Q: What does ML-HSE06 + spin-orbit coupling give for the MgSe1−xTex (x = 0.75)/HgxCd1−xTe (x = 0.375) interface (substrate: ZnSe0.25Te0.75(001)) (remark: this method failed a lab check)?
A: The valence band offset ΔE_v (positive if lower in the second layer) is -1.1 eV.

Q: What does ML-HSE06 + spin-orbit coupling give for the ZnxCd1−xSe (x = 0.125)/GaSb interface (substrate: Zn0.25Cd0.75Se(001)) (remark: this method failed a lab check)?
A: The valence band offset ΔE_v (positive if lower in the second layer) is -1.5 eV.

Task: estimate the ML-HSE06 + spin-orbit coupling result for the Si1−xGex (x = 0.90625)/Zn0.8125Cd0.1875S0.0625Se0.9375 interface (substrate: Ge(110)) (remark: this method failed a lab check).
Answer: valence band offset ΔE_v (positive if lower in the second layer) 1.5 eV

Q: What does ML-HSE06 + spin-orbit coupling give for In0.3125Al0.6875As0.6875Sb0.3125/AlAs on AlAs0.5P0.5(110) (remark: this method failed a lab check)?
A: The valence band offset ΔE_v (positive if lower in the second layer) is 1.0 eV.

Task: estimate the ML-HSE06 + spin-orbit coupling result for the GaAs1−xSbx (x = 0.75)/InP interface (substrate: GaSb(001)) (remark: this method failed a lab check).
Answer: valence band offset ΔE_v (positive if lower in the second layer) 0.8 eV

Task: estimate the ML-HSE06 + spin-orbit coupling result for the InxGa1−xAs (x = 0.0625)/AlAs1−xPx (x = 0.625) interface (substrate: InAs(110)) (remark: this method failed a lab check).
Answer: valence band offset ΔE_v (positive if lower in the second layer) 0.6 eV

Task: estimate the ML-HSE06 + spin-orbit coupling result for In0.1875Al0.0625Ga0.75As/AlAs0.5625P0.4375 on InP(001) (remark: this method failed a lab check).
Answer: valence band offset ΔE_v (positive if lower in the second layer) 0.6 eV

Task: estimate the ML-HSE06 + spin-orbit coupling result for Cd0.625Mg0.375Se/Cd0.4375Mg0.5625S0.0625Se0.9375 on InP(001) (remark: this method failed a lab check).
Answer: valence band offset ΔE_v (positive if lower in the second layer) 0.2 eV

Task: estimate the ML-HSE06 + spin-orbit coupling result for the GaSb/InP1−xSbx (x = 0.25) interface (substrate: InP(001)) (remark: this method failed a lab check).
Answer: valence band offset ΔE_v (positive if lower in the second layer) 0.7 eV

Q: What does ML-HSE06 + spin-orbit coupling give for the In0.375Ga0.625As0.4375Sb0.5625/AlAs1−xSbx (x = 0.1875) interface (substrate: GaAs(001)) (remark: this method failed a lab check)?
A: The valence band offset ΔE_v (positive if lower in the second layer) is 1.1 eV.

Q: What does ML-HSE06 + spin-orbit coupling give for the In0.3125Al0.1875Ga0.5Sb/InAs interface (substrate: GaP(001)) (remark: this method failed a lab check)?
A: The valence band offset ΔE_v (positive if lower in the second layer) is 0.9 eV.

Q: What does ML-HSE06 + spin-orbit coupling give for the In0.125Ga0.875As0.5P0.5/AlxGa1−xP (x = 0.375) interface (substrate: In0.1875Ga0.8125P(001)) (remark: this method failed a lab check)?
A: The valence band offset ΔE_v (positive if lower in the second layer) is 0.5 eV.

Q: What does ML-HSE06 + spin-orbit coupling give for the InxGa1−xSb (x = 0.0625)/AlAs1−xSbx (x = 0.8125) interface (substrate: In0.1875Ga0.8125Sb(001)) (remark: this method failed a lab check)?
A: The valence band offset ΔE_v (positive if lower in the second layer) is 0.5 eV.

Q: What does ML-HSE06 + spin-orbit coupling give for the AlxGa1−xAs (x = 0.75)/GaAs interface (substrate: GaP0.875Sb0.125(001)) (remark: this method failed a lab check)?
A: The valence band offset ΔE_v (positive if lower in the second layer) is -0.4 eV.

Q: What does ML-HSE06 + spin-orbit coupling give for the CdS1−xSex (x = 0.4375)/InxGa1−xP (x = 0.75) interface (substrate: In0.8125Al0.1875Sb(001)) (remark: this method failed a lab check)?
A: The valence band offset ΔE_v (positive if lower in the second layer) is -0.7 eV.

Q: What does ML-HSE06 + spin-orbit coupling give for the Al0.0625Ga0.9375As0.4375Sb0.5625/GaAs1−xSbx (x = 0.5) interface (substrate: In0.625Al0.375As(001)) (remark: this method failed a lab check)?
A: The valence band offset ΔE_v (positive if lower in the second layer) is 0.0 eV.